## Pm-3m NiAl(111) on P42/mnm MgTa2O6(101)
ML-r²SCAN+rVV10 with HSE06 band edges results
remark: this method failed a lab check
Schottky barrier height for electrons: 0.49 eV

## Pnma NiGe(001) on Fm-3m CaF2(111)
ML-r²SCAN+rVV10 with HSE06 band edges results
remark: this method failed a lab check
Schottky barrier height for electrons: 3.45 eV

## TiSi2(111) [Fddd] on cubic C(110), fit 2
ML-r²SCAN+rVV10 with HSE06 band edges results
remark: this method failed a lab check
Schottky barrier height for electrons: 4.16 eV

## Fm-3m Cu(100) on Fm-3m SnF3(100)
ML-r²SCAN+rVV10 with HSE06 band edges results
remark: this method failed a lab check
Schottky barrier height for electrons: 0.99 eV

## tetragonal FePt(001) on cubic CaO(100)
ML-r²SCAN+rVV10 with HSE06 band edges results
remark: this method failed a lab check
Schottky barrier height for electrons: 1.98 eV

## cubic BaNbO3(100) on 4H SiC(10-10)
ML-r²SCAN+rVV10 with HSE06 band edges results
remark: this method failed a lab check
Schottky barrier height for electrons: 1.59 eV

## rhombohedral Ni3Se2(11-20) on rhombohedral GaBO3(10-14)
ML-r²SCAN+rVV10 with HSE06 band edges results
remark: this method failed a lab check
Schottky barrier height for electrons: 2.00 eV

## cubic Mo(100) on orthorhombic Al2TiO5(011)
ML-r²SCAN+rVV10 with HSE06 band edges results
remark: this method failed a lab check
Schottky barrier height for electrons: 0.65 eV

## cubic ScAl3(100) on cubic KI(100)
ML-r²SCAN+rVV10 with HSE06 band edges results
remark: this method failed a lab check
Schottky barrier height for electrons: 1.30 eV

## Fm-3m TiC(100) on Cmce Bi2TeO6(010)
ML-r²SCAN+rVV10 with HSE06 band edges results
remark: this method failed a lab check
Schottky barrier height for electrons: 0.53 eV

## P6/mmm YSi2(10-10) on P42/mnm TiO2(100)
ML-r²SCAN+rVV10 with HSE06 band edges results
remark: this method failed a lab check
Schottky barrier height for electrons: 0.48 eV

## P6/mmm YB2(10-11) on Fm-3m NaCl(110)
ML-r²SCAN+rVV10 with HSE06 band edges results
remark: this method failed a lab check
Schottky barrier height for electrons: 1.46 eV

## Cmcm VB(010) on P4/nmm BaHBr(001)
ML-r²SCAN+rVV10 with HSE06 band edges results
remark: this method failed a lab check
Schottky barrier height for electrons: 0.84 eV

## Pm-3m ThTe(100) on Fm-3m SrPo(100)
ML-r²SCAN+rVV10 with HSE06 band edges results
remark: this method failed a lab check
Schottky barrier height for electrons: 0.12 eV

## cubic Co2FeAl(110) on monoclinic LuNbO4(110)
ML-r²SCAN+rVV10 with HSE06 band edges results
remark: this method failed a lab check
Schottky barrier height for electrons: 1.82 eV

## orthorhombic SrSn(010) on InSe(0001) [P63/mmc]
ML-r²SCAN+rVV10 with HSE06 band edges results
remark: this method failed a lab check
Schottky barrier height for electrons: -0.23 eV

## cubic Ag(111) on triclinic CaGe2O5(10-1)
ML-r²SCAN+rVV10 with HSE06 band edges results
remark: this method failed a lab check
Schottky barrier height for electrons: 1.66 eV

## cubic TaC(100) on monoclinic Li3TaO4(010)
ML-r²SCAN+rVV10 with HSE06 band edges results
remark: this method failed a lab check
Schottky barrier height for electrons: 1.37 eV

## hexagonal TaSi2(10-11) on Zn2NI(11-20) [R-3m], fit 3
ML-r²SCAN+rVV10 with HSE06 band edges results
remark: this method failed a lab check
Schottky barrier height for electrons: 0.59 eV

## hexagonal ZrB2(0001) on monoclinic Zn2V2O7(110)
ML-r²SCAN+rVV10 with HSE06 band edges results
remark: this method failed a lab check
Schottky barrier height for electrons: 0.22 eV

## cubic Nb3Sn(110) on rhombohedral CaMgC2O6(21-34)
ML-r²SCAN+rVV10 with HSE06 band edges results
remark: this method failed a lab check
Schottky barrier height for electrons: 2.01 eV

## cubic YRh2(100) on hexagonal BN(0001)
ML-r²SCAN+rVV10 with HSE06 band edges results
remark: this method failed a lab check
Schottky barrier height for electrons: 1.98 eV

## tetragonal CuAl2(101) on orthorhombic TlF(001), fit 3
ML-r²SCAN+rVV10 with HSE06 band edges results
remark: this method failed a lab check
Schottky barrier height for electrons: 0.65 eV

## Fm-3m HoTe(100) on Fm-3m K2Te(111), fit 3
ML-r²SCAN+rVV10 with HSE06 band edges results
remark: this method failed a lab check; 4f levels left out
Schottky barrier height for electrons: 0.51 eV

## cubic ZrW2(100) on cubic Rb2Se(110), fit 2
ML-r²SCAN+rVV10 with HSE06 band edges results
remark: this method failed a lab check
Schottky barrier height for electrons: 0.26 eV

## tetragonal Y2BiO2(001) on hexagonal K3Sb(0001)
ML-r²SCAN+rVV10 with HSE06 band edges results
remark: this method failed a lab check
Schottky barrier height for electrons: 0.09 eV

## Fm-3m Au(110) on R-3m CaCN2(01-12)
ML-r²SCAN+rVV10 with HSE06 band edges results
remark: this method failed a lab check
Schottky barrier height for electrons: 3.15 eV

## P63/mmc TaS2(0001) on Pnma CaSnO3(001)
ML-r²SCAN+rVV10 with HSE06 band edges results
remark: this method failed a lab check
Schottky barrier height for electrons: 2.29 eV

## cubic TbHg(100) on orthorhombic K2Se3(010)
ML-r²SCAN+rVV10 with HSE06 band edges results
remark: this method failed a lab check; 4f levels left out
Schottky barrier height for electrons: 0.14 eV

## cubic Pd(110) on SiC(110) [F-43m]
ML-r²SCAN+rVV10 with HSE06 band edges results
remark: this method failed a lab check
Schottky barrier height for electrons: 0.86 eV

## cubic Ir(111) on trigonal CaMg2Sb2(0001)
ML-r²SCAN+rVV10 with HSE06 band edges results
remark: this method failed a lab check
Schottky barrier height for electrons: 0.40 eV

## orthorhombic Cu2GeTe3(121) on monoclinic ZrO2(110)
ML-r²SCAN+rVV10 with HSE06 band edges results
remark: this method failed a lab check
Schottky barrier height for electrons: 1.91 eV